Approximate values from a learned model for materials that may not exist (not first-principles results):

Crystal, Symmetry, System, Method, Remark, Result
YFeIn, No. 189, -, ML-r2SCAN, -, highest plasma frequency ω_p in any direction 2.71 eV
LaTeN, P4/nmm, -, ML-r2SCAN, -, ρλ 26.8 ×10⁻¹⁶ Ω m²
TiCoNiSb, No. 47, -, ML-r2SCAN, -, K/μ 2.27
MgHfP2, No. 166, -, ML-r2SCAN, -, minimum Drude plasma frequency over polarization directions 2.09 eV
Ca2Fe5IrRhC2N, No. 47, -, ML-r2SCAN, -, highest plasma frequency ω_p in any direction 2.31 eV
Sc4SnAs2Se, P2/m, -, ML-r2SCAN+rVV10, -, unscreened free-carrier plasma energy ħω_p 2.61 eV
GaAl3As4, No. 215, "substitutional C impurity at the As site, in the growth that favours it most", ML-r2SCAN with HSE06 band edges, further charges may be stable, defect formation energy of the 0 charge state for E_F at the valence band edge 2.08 eV
La5Zn3Cr2Ni5, No. 12, -, ML-r2SCAN, -, highest plasma frequency ω_p in any direction 2.33 eV
Fm-3m Ir2P(100) on Fm-3m SrO(100), -, -, ML-r2SCAN+rVV10 with HSE06 band edges, this method failed a lab check, Φ_Bp 3.07 eV
amorphous tantalum bismuth oxide (Bi/(Ta+Bi) = 0.06), -, -, ML-r2SCAN+rVV10, a learned potential made the glass, average nearest-neighbor bond length 1.979 Å
Pt9ZnAl2, No. 123, -, ML-r2SCAN, -, elastic stiffness constant C66 116.6 GPa
Sr2Ag2SSeBr2, No. 99, -, ML-r2SCAN, -, highest longitudinal piezoelectric charge constant d 2.7 pC/N
Sr3Hg2, No. 136, -, ML-r2SCAN, -, elastic stiffness constant C66 13.0 GPa
InAlP2, No. 115, "vacancy on the In sublattice, in the growth that favours it most", ML-r2SCAN with HSE06 band edges, further charges may be stable, defect formation energy of the 0 charge state for E_F at the valence band edge 3.78 eV
AgInS2, Pna21, "interstitial H, in the growth that favours it most", ML-r2SCAN with HSE06 band edges, further charges may be stable, defect formation energy of the -1 charge state for E_F at the valence band edge 3.51 eV
VAgGa, No. 129, -, ML-r2SCAN, -, magnetization M 0.000 μ_B/atom